Machine-learning estimates, not calculations

Calculations on CsCl-type LiTl(100) with a tetragonal dihafnium silicide (001) overlayer with ML-r²SCAN+rVV10 yield a work of interfacial separation of 2.55 J/m2.
With ML-r²SCAN+rVV10, we obtain for Fm-3m Ni(111) on Ibam Ba2ZnSb2(110) (remark: this method failed a lab check: work of separation) a work of interfacial separation of 1.25 J/m2.
Calculations on I4/m Ti5Se4(100) on P21/m MoTe2(001) with ML-r²SCAN+rVV10 yield a work of interfacial separation of 0.38 J/m2.
With ML-r²SCAN+rVV10, we obtain for rhombohedral RbHoS$_2$(10-14) with a zircon-type hafnium silicate (110) overlayer a work of interfacial separation of 0.49 J/m2.